Estimated by a model fitted to DFT

F4̄3m GaSb(110) with a R3̄m RbSmSe₂(101̄4) overlayer
functional: ML-estimated r2SCAN+rVV10
work of separation per unit area: 0.39 J/m^2

P6₃/mmc InGaO₃(0001) with a P2₁/c MoO₂(101̄) overlayer
functional: ML-estimated r2SCAN+rVV10
remark: this method failed a lab check: work of separation
work of separation per unit area: 1.65 J/m^2

P6₃/mmc BN(0001) with a P2₁3 FeSi(110) overlayer
functional: ML-estimated r2SCAN+rVV10
work of separation per unit area: 0.37 J/m^2

Cmc2₁ Bi₂GeO₅(100) with a Pm3̄m Fe₄N(100) overlayer
functional: ML-estimated r2SCAN+rVV10
remark: this method failed a lab check: work of separation
work of separation per unit area: 3.13 J/m^2

Cmcm YSi(010) on P63mc MgTe(10-10)
functional: ML-estimated r2SCAN+rVV10
remark: this method failed a lab check: work of separation
work of separation per unit area: 1 J/m^2

Cmc2₁ Si₂N₂O(100) with a P6₃/mmc Ho(101̄0) overlayer
functional: ML-estimated r2SCAN+rVV10
remark: this method failed a lab check: work of separation
work of separation per unit area: 3.78 J/m^2

Y-terminated YB₂(112̄1) (aluminium diboride structure)–W(110) interface
functional: ML-estimated r2SCAN+rVV10
remark: this method has passed no lab check, and failed one on pairs that react
interface separation energy: 2.39 J/m^2

P4/mmm TiAl(110) with a P2₁2₁2 Pd₇Se₄(100) overlayer
functional: ML-estimated r2SCAN+rVV10
work of separation per unit area: 3.29 J/m^2

Pm-3m TbMg(110) on P63/mmc Hf(10-10)
functional: ML-estimated r2SCAN+rVV10
work of separation per unit area: 2.42 J/m^2

R3̄ SbI₃(011̄2) with an I4/mmm La₂BiO₂(101) overlayer
functional: ML-estimated r2SCAN+rVV10
remark: this method failed a lab check: work of separation
work of separation per unit area: 1.27 J/m^2

Fm-3m ThN(111) on P4/mbm RbAlF4(100)
functional: ML-estimated r2SCAN+rVV10
remark: this method failed a lab check: work of separation
work of separation per unit area: 0.78 J/m^2

Cmcm TiSi₂(010) with a Fdd2 Y₃Ge₅(011) overlayer
functional: ML-estimated r2SCAN+rVV10
work of separation per unit area: 2.25 J/m^2

Pm3̄m BaNbO₃(100) with a Pm3̄m ScPt₃(110) overlayer
functional: ML-estimated r2SCAN+rVV10
work of separation per unit area: 2.51 J/m^2

Pmmn CuTe(001) with a Pnma Co₂Si(100) overlayer
functional: ML-estimated r2SCAN+rVV10
work of separation per unit area: 2.14 J/m^2

I4/mmm Mn₂Au(001) with a P4/mmm TiAl(101) overlayer
functional: ML-estimated r2SCAN+rVV10
work of separation per unit area: 3.26 J/m^2

Fm-3m Na2O(110) on P4/nmm NdSF(001)
functional: ML-estimated r2SCAN+rVV10
work of separation per unit area: 0.81 J/m^2

Pm3̄m ZrRu(110) with an I4/m Hf₅Te₄(100) overlayer
functional: ML-estimated r2SCAN+rVV10
work of separation per unit area: 1.71 J/m^2

Fddd TiSi₂(010) with a Pm3̄m Ti₃AlN(100) overlayer
functional: ML-estimated r2SCAN+rVV10
work of separation per unit area: 2.76 J/m^2

R3̄m NaHF₂(112̄0) with a Pnma SrTa₂O₆(001) overlayer
functional: ML-estimated r2SCAN+rVV10
work of separation per unit area: 0.75 J/m^2

P3̄m1 TiS₂(0001) with an Im3̄m V(100) overlayer
functional: ML-estimated r2SCAN+rVV10
remark: this method failed a lab check: work of separation
work of separation per unit area: 3.33 J/m^2

P4₂/mnm MgTa₂O₆(100) with a P4/nmm AcOCl(001) overlayer
functional: ML-estimated r2SCAN+rVV10
work of separation per unit area: 0.62 J/m^2

Fd3̄m Si(111) with a Cmc2₁ Rb₂Se₃(110) overlayer
functional: ML-estimated r2SCAN+rVV10
work of separation per unit area: 0.84 J/m^2

I4/mcm Ta₂Ni(110) with a P6₃/mmc Pt₂B(0001) overlayer
functional: ML-estimated r2SCAN+rVV10
work of separation per unit area: 5.24 J/m^2

P3̄m1 MgBe₂N₂(0001) with a Pm3̄n Nb₃Sn(110) overlayer
functional: ML-estimated r2SCAN+rVV10
remark: this method failed a lab check: work of separation
work of separation per unit area: 1.87 J/m^2